Surrogate-model predictions

Crystal & Space group & System & Theory & Result \\
\hline
4H-SiC & P63mc & nearest-neighbor pair of a Ni_i interstitial and P replacing a C atom & ML-estimated HSE06 & binding energy (positive if they attract) (P_C(+1) + Ni_i(-1) → P_C–Ni_i(0)) 0.7 eV \\
polar orthorhombic HfO2 & - & rhenium on the hafnium site next to a Zr_Hf substitution & estimated HSE06 & energy lowering upon pairing, Re_Hf(+1) + Zr_Hf(0) → Re_Hf–Zr_Hf(+1) -0.01 eV \\